ML estimates for possibly hypothetical materials

compound & symmetry & case & theory & remark & result \\
\hline
GaAlTeO6 & P1 & for T = 300 K & ML-r²SCAN & - & phonon thermal conductivity (κ_ph) 16.8 W/m-K \\
K3Cd2ZnF9 & P-3m1 & - & ML-r²SCAN & - & atomic volume 15.8 Å3/atom \\
Al6WGe & Pm-3 & - & ML-r²SCAN & - & atomization energy per atom with SOC 4.20 eV/atom \\
Sm3As2Se & Immm & - & ML-r2SCAN+rVV10 & - & Pugh's ratio B/G 1.53 \\
Zr2Si deposited on AlGaN2(0001) & - & - & ML-r2SCAN with HSE06 band edges & this method failed a lab check & Schottky barrier to the valence band 3.17 eV \\
MgYLaO4 & P2_1/c & - & ML-r²SCAN & - & elastic constant C12 93 GPa \\
V2Zn2O7 & C2/c & - & ML-r²SCAN & - & E_CB2 − E_CB1 0.06 eV \\
PdDyGe & P6_3mc & - & ML-r²SCAN & - & interband contribution to ε_2 at 1.5 eV 14.4 \\
RhCo3Ir4 & I4/mmm & - & ML-r²SCAN & - & D(E_F) 0.95 per eV per atom \\
SrB5O7F3 & Cmc2_1 & - & ML-HSE06 & - & sub-bandgap reflectance 0.0404 \\
Sr2Ir4Sn3Ti & P-4m2 & - & ML-r²SCAN & - & real part of the dielectric function at 633 nm 1.2 \\
Ga2SeO2 & I4_1md & - & ML-r2SCAN+rVV10 and r2SCAN & - & magnitude of the hydrostatic piezoelectric strain constant 2.18 pC/N \\
IrAlBa4O8 & Cmmm & for T = 300 K & ML-r²SCAN & - & coherences' conductivity κ_C as a percentage of total lattice thermal conductivity 5.7 \\
Sr2LaVO6 & C2/m & - & ML-r²SCAN & - & atomization energy per atom with SOC 6.01 eV/atom \\
CaCo5O8 & F-43m & - & ML-r²SCAN & - & elastic constant C12 150 GPa \\
KGaMgTe3 & Cmcm & - & ML-r2SCAN+rVV10 shifted to the HSE06 gap & - & index of refraction at 589 nm 2.98 \\